| Crystal | Symmetry | System | Method | γ$_{surf}$ [J/m^2] |
|---|---|---|---|---|
| Ba2Ag3ZnAl4 | P-4m2 | (211) surface | ML-r2SCAN | 0.78 |
| KBa16Na7Al8O32 | I4/mmm | (111) surface | ML-r2SCAN | 0.88 |
| Ta$_2$TcOs(3 3 1) | Fm-3m | - | ML-r2SCAN | 2.98 |
| P$_4$Mo$_3$Se$_{19}$(0 0 1) | P2$_1$/m | - | ML-r2SCAN+rVV10 | 0.16 |